Formula  Space group  Functional  Resistivity at 300 K [μΩ cm]
Mg1 Mn1  P4/mmm, tetragonal  ML-PBEsol  22
Ag3 Nb2 Si1  P6_3/mmc, hexagonal  ML-PBEsol  36
Ag8 In1 Zn2  C2/m, monoclinic  ML-PBEsol  5
Al2 Mg5  Ibam, orthorhombic  ML-r2SCAN  13
Nb5 Ni3 Ru6 Si2 Tc5  P2/m, monoclinic  ML-r2SCAN  52
Gd2 Hf1 N3  P-3m1, trigonal  ML-r2SCAN  22
Hf3 S4 Se2 Ta3  P-3m1, trigonal  ML-r2SCAN  81
Ir1 Re5 Ta3 Ti3  P-4m2, tetragonal  ML-r2SCAN  12
H8 Mg3 Ni4  P-6m2, hexagonal  ML-r2SCAN  12
Ni1 Pd1 Te4  P2/m, monoclinic  ML-r2SCAN  27
Al1 Ce1 Pt1  Fddd, orthorhombic  ML-r2SCAN  94
SrCuIn5  I4mm  ML-PBEsol+SOC  19
NdAu2Ag2  P4/nmm  ML-r2SCAN  27
B2 Hf8 N4 Zr3  P4/mbm, tetragonal  ML-r2SCAN  72
C1 Te2 Y3  I4/mmm, tetragonal  ML-PBEsol+SOC  51
Ba2 Ga1 S5 Te1  Cmc2_1, orthorhombic  ML-r2SCAN  89
VFe2Ru  F-43m  ML-r2SCAN  21
Y5SbTe4  C2  ML-r2SCAN  41
Cu1 Sb2 Y1  P4/nmm, tetragonal  ML-r2SCAN  22
In2 La2 Li4 Mg2 Os1  R-3m, rhombohedral  ML-r2SCAN  64
Ge3 Nb1 Rh2  P-3m1, trigonal  ML-PBEsol+SOC  53
B2 N2 Ta3 Ti1  R-3m, rhombohedral  ML-r2SCAN  29
Ga2 Pt1 Sc1  I4/mmm, tetragonal  ML-r2SCAN  22
B3 N1 Sm1 Sn1  I-42m, tetragonal  ML-r2SCAN  30
Mn1 Pd9 Ta2  P4/mmm, tetragonal  ML-r2SCAN  25
Sr2ZnMg7  P4mm  ML-PBEsol  13
N1 Nb2 Ta1 V1  P4/mmm, tetragonal  ML-PBEsol+SOC  21
K8 Li1 Se1  P3m1, trigonal  ML-PBEsol  8
As7 Au7 Bi7 Co1 Mn1  P2_13, cubic  ML-PBEsol  66
Ca1 Si2 Sr4  Pbam, orthorhombic  ML-r2SCAN  120
Ag1 Au1 Rb2  Cmcm, orthorhombic  ML-r2SCAN  37
Cu1 Se2 V1  I-42d, tetragonal  ML-r2SCAN  102